Machine-learning estimates for known or invented materials (not first-principles results).

ML-r2SCAN+U+rVV10 run on VOF [#87] finished: Curie–Weiss temperature = 143 K